# Surrogate-model predictions for known or invented materials (not calculations)

According to ML-HSE, NaAlNH [P3m1] has a predicted least direct gap of 4.24 eV.

According to ML-r²SCAN, ZrTiAg [I4mm] has a least unscreened plasma energy over polarisations of 2.99 eV.